A fitted model's guesses (not first-principles results).

Calculations on Fm-3m PbS(100) on F-43m GaP(100) with ML-r2SCAN+rVV10 with HSE06 band edges yield a VBM of the film relative to the substrate of 0.19 eV.
Calculations on the (001) surface of Hf4ZrMnSb2 (I4/mcm) with ML-RPBE yield a ΔE_H (RPBE) of -0.91 eV.
With ML-r2SCAN+rVV10, we obtain for BiP2O6F (No. 11) (remark: without LO-TO splitting) a highest-frequency Γ mode without LO–TO splitting of 1264 cm-1.
With ML-r2SCAN+rVV10, we obtain for Fm-3m CsF(100) on Fm-3m HoTe(100) (remark: this method failed a lab check) an ideal work of separation of 0.58 J/m^2.